README: all listed values are machine-learned estimates of what the stated method would give and should not be cited as calculations or measurements. Some random noise has been added.

The value we adopt for the ML-predicted HSE06 incremental binding energy (separate cluster and interstitial minus the combined complex, all neutral) of germanium containing Ti at an interstitial site attached to a cluster of three Be substituted next to a vacancy is 2.1 eV.
Based on ML-predicted HSE06, the defect-pair binding energy (all species neutral, positive for attraction) for the 1NN complex of a single Mg atom replacing In with Nb at a site normally held by In in bixbyite In2O3 is estimated at 3.1 eV.
In the case of the defect in Si (Fd-3m) made by adding the Pd_i defect to a single Sb2V defect, the interstitial detachment energy (cost of moving the added interstitial far from the cluster, all species neutral) from ML-predicted HSE06 is about 2.71 eV.
The dopant segregation energy (best interface site relative to the semiconductor interior, negative if the interface is preferred) obtained with ML-predicted r2SCAN for P on a host lattice site at the boundary between Si(001) and a film of NbGe2 (remark: an idealized interface) is -0.7 eV.
Checked the ML-predicted HSE06 binding energy (cost of moving the two defects far apart, all species neutral) for As occupying one O site and an extra vanadium atom between lattice sites side by side in CeO2 and got 2.0 eV.
In the case of N occupying one P site and one W atom in an interstitial position in adjacent positions in the zinc-blende GaP lattice, the association energy (energy released on pairing, with all species neutral) from ML-predicted HSE06 is about 0.6 eV.
